Estimated by a model fitted to DFT

Compound	Space group	Case	Theory	Result
baddeleyite (zirconium dioxide)	-	pair made of nitrogen at the oxygen position and beryllium at the zirconium position (NO–BeZr)	ML-predicted HSE06	binding energy (positive if they attract) (Be_Zr(-1) + N_O(+2) → Be_Zr–N_O(+1)) 3.5 eV
wurtzite AlN	P63mc	interstitial N next to interstitial Ni	ML-estimated HSE06	binding energy (positive if they attract) (N_i(+1) + Ni_i(+1) → N_i–Ni_i(+2)) 0.08 eV
3C-SiC	F-43m	Al on Si's site next to Co on Si's site	ML-HSE06	binding energy (positive if they attract) (between neutral defects) 1.03 eV
ferroelectric orthorhombic hafnia	-	pair made of sodium at the hafnium position and lanthanum at the hafnium position (NaHf–LaHf)	estimated HSE06	binding energy (positive if they attract) (between neutral defects) 0.85 eV
sapphire (aluminum oxide)	-	pair made of hafnium at the aluminum position and beryllium at the aluminum position (HfAl–BeAl)	estimated HSE06	binding energy (positive if they attract) (Be_Al(-1) + Hf_Al(-1) → Be_Al–Hf_Al(-2)) 0.08 eV
β-Ga2O3	C2/m	Mo on Ga's site next to Sr on Ga's site	surrogate HSE06	binding energy (positive if they attract) (Mo_Ga(+3) + Sr_Ga(-1) → Mo_Ga–Sr_Ga(+2)) 1.25 eV
hafnon (hafnium orthosilicate)	-	pair made of selenium at the oxygen position and lanthanum at the hafnium position (SeO–LaHf)	ML-HSE06	binding energy (positive if they attract) (La_Hf(-1) + Se_O(+1) → La_Hf–Se_O(0)) 0.71 eV
diamond cubic silicon	-	pair made of the nickel interstitial and the copper interstitial (Niᵢ–Cuᵢ)	ML-estimated HSE06	binding energy (positive if they attract) (Cu_i(0) + Ni_i(0) → Cu_i–Ni_i(0)) 0.18 eV
alpha-quartz GeO2	P3121	Zn on Ge's site next to interstitial K	ML-estimated HSE06	binding energy (positive if they attract) (Zn_Ge(-2) + K_i(+1) → Zn_Ge–K_i(-1)) 2.18 eV
bixbyite indium(III) oxide	-	pair made of the chromium interstitial and tungsten at the indium position (Crᵢ–W_In)	estimated HSE06	binding energy (positive if they attract) (W_In(+3) + Cr_i(+3) → W_In–Cr_i(+6)) -2.63 eV
wurtzite GaN	P63mc	Sn on Ga's site next to interstitial C	surrogate HSE06	binding energy (positive if they attract) (Sn_Ga(+1) + C_i(-1) → Sn_Ga–C_i(0)) 0.63 eV
β-silicon nitride	P6₃/m	nitrogen divacancy (VN–VN)	estimated HSE06	binding energy (positive if they attract) (v_N(-2) + v_N(-1) → v_N–v_N(-3)) 0.6 eV
IGZO (InGaZnO₄)	P2/m	pair made of the hydrogen interstitial and iron at the indium position (Hᵢ–Fe_In), chemically ordered alloy	ML-predicted HSE06	binding energy (positive if they attract) (Fe_In(+1) + H_i(+1) → Fe_In–H_i(+2)) -0.16 eV
zinc-blende gallium(III) phosphide	-	pair made of the vanadium interstitial and barium at the gallium position	ML-estimated HSE06	binding energy (positive if they attract) (Ba_Ga(-1) + vanadium_i(0) → Ba_Ga–vanadium_i(-1)) 0.36 eV
zinc-blende gallium(III) arsenide	-	pair made of the copper interstitial and oxygen at the arsenic position (Cuᵢ–O_As)	ML-estimated HSE06	binding energy (positive if they attract) (O_As(-1) + Cu_i(+1) → O_As–Cu_i(0)) 1.06 eV
α-quartz silicon dioxide	P3₂21	pair made of a missing oxygen atom and calcium at the silicon position (VO–CaSi)	ML-predicted HSE06	binding energy (positive if they attract) (between neutral defects) 5.56 eV